A fitted model's guesses for known or invented materials (not first-principles results).

Task: estimate the ML-r2SCAN result for Mg in the Ta matrix (T = 700 K).
Answer: intergranular segregation free energy -0.64 eV

Task: estimate the ML-r2SCAN on a learned potential's paths result for Tlᵢ diffusion in SrCe₇Tl₂₁Cu₃Si₂ (Pmm2) (path: the easiest).
Answer: diffusion barrier 0.24 eV

Task: estimate the ML model of the study of a defect (r2SCAN, against HSE06's band edges) result for Sn on Si's site in AgCuHgSiSe4 (I-4) (remark: further charges may be stable).
Answer: defect formation energy E_f (EF at midgap, most favorable chemical potentials) 0.29 eV

Task: estimate the ML-r2SCAN+U result for Na₄Fe₂AgRhO₉ (C2).
Answer: estimated VBM–CBM gap 0.25 eV

Q: What does ML-r2SCAN give for AgSn₃P₂₅ (Fddd)?
A: The effective mass (holes) is 1.20 m0.

Task: estimate the ML-r2SCAN result for Ni₄Ge₆As₉Pt₆ (I4/mmm).
Answer: estimated VBM–CBM gap 0.00 eV

Task: estimate the ML-r2SCAN result for a (311)-oriented Pr₃Si₂S₈Cl surface (C2/c).
Answer: surface energy γ 0.46 J/m²

Task: estimate the ML-r2SCAN+U result for Ta2W2O11 (C2/m).
Answer: estimated VBM–CBM gap 2.55 eV

Task: estimate the ML-r2SCAN result for In₇C₃N₃ (P2₁/c).
Answer: incompressibility 86 GPa

Q: What does ML-r2SCAN give for the Sc₃In/c-BN(110) interface?
A: The interface energy is 1.22 J/m².

Q: What does ML-HSE06 + SOC give for a ZnSe/Mg₀.₄₃₇₅Cd₀.₅₆₂₅Se heterostructure grown on InP(110) (remark: this method failed a lab check)?
A: The conduction band offset of Cd₀.₅₆₂₅Mg₀.₄₃₇₅Se with respect to ZnSe is 0.02 eV.

Task: estimate the ML-r2SCAN result for Ca2OS (Pmmn).
Answer: optical permittivity ε_opt 4.17